Rough figures, taken from calculations and perturbed at random

According to approximate HSE06, Al on Ga's site next to interstitial O in β-Ga2O3 [C2/m] has an E_bind for Al_Ga^0 + O_i^0 ⇌ (Al_Ga-O_i)^0 (isolated defects minus complex) of 0.02 eV.